Output of a DFT surrogate for possibly hypothetical materials:

[ML-r²SCAN+rVV10 with HSE06 band edges] 1L-phosphorene/Ir(111) (remark: this method failed a lab check): n-type Schottky barrier height = 0.39 eV
[ML-r²SCAN+rVV10 with HSE06 band edges] 1L-HfSe2/Pt(100) (remark: this method failed a lab check): n-type Schottky barrier height = 0.49 eV